Estimates, from a fitted model

Each compound, then its ML-estimated formation enthalpy [eV/atom]
Cl3In: -1.4
LaNdV10: 0.05
Dy2O7W2: -2.9
Os2Tb: -0.27
O7Sc2Ti2: -3.6
ZnZr2: -0.22
Yb3SmI12: -1.5
B5H10I4Se2: -0.21
HoTeH: -1.2
Pd8W: -0.09
CaZn0.1SiNi0.9O4: -2.8
Br2Ir2O: -0.39
Br5Rb2Sb: -1.3
Rh3Te5: -0.43
Ge2V: -0.17
LaO3Sm: -3.8
MoN3Rb3: -0.46
Sc2Y: -0.13
Co2GeZr: -0.60
Ba2O4Tc: -2.6
MoC: -0.19
CuI1.5Cl0.5O6: -0.35
AuBr4Cl2KMg: -1.2
InNaNi2: -0.07